Properties predicted by machine learning for known or invented materials (not calculations)

a TiVHf(011) slab (Cmcm, orthorhombic) was studied in ML-r2SCAN meta-GGA, where its surface formation energy equals 2.01 J m⁻².
Within ML-r²SCAN+rVV10, Nb2Fe2GeTe (P-4m2, tetragonal) is found to have a G of 100 GPa.
Within ML-r²SCAN+rVV10 with HSE06 band edges, La(111) on a MgCO3(10−14) (calcite structure) substrate is found to have a Φ_Bn of 1.59 eV.
Within ML-r2SCAN meta-GGA, a Co4Rh3(107) slab (I4/mmm, tetragonal) is found to have a workfunction of 4.88 eV.
monolayer GeS/Sb(01-12) was studied in ML-r²SCAN+rVV10 with HSE06 band edges (remark: this method failed a lab check), where its Φ_Bn equals 1.14 eV.
Hf3TiPt4 (Pmm2, orthorhombic) was studied in ML-r2SCAN meta-GGA, where its bulk modulus B_0 equals 190 GPa.
a Mg10In5Ge13(010) slab (P1, triclinic) was studied in ML-r2SCAN meta-GGA, where its surface formation energy equals 0.59 J m⁻².
PmHfF7 (P2_1, monoclinic) was studied in ML-r²SCAN0 (remark: without LO-TO splitting), where its highest optical phonon frequency at Γ equals 659 cm^-1.
Ag7Zn7Fe3GaO3F27 (P3, trigonal) was studied in ML-r2SCAN meta-GGA, where its bulk modulus B_0 equals 87 GPa.
Y5Pd2Sn (P4/mmm) was studied in ML-r2SCAN meta-GGA, where its estimated electronic band gap equals 0.00 eV.
GaF3(10-14) (R-3c) deposited on TeO3(01-12) (R-3c) was studied in ML-r²SCAN+rVV10 (remark: this method failed a lab check), where its W_sep equals 2.48 J m⁻².
Within ML-r2SCAN meta-GGA, an Y17PtGa5HfO36(001) slab (Cm, monoclinic) is found to have a surface formation energy of 1.18 J m⁻².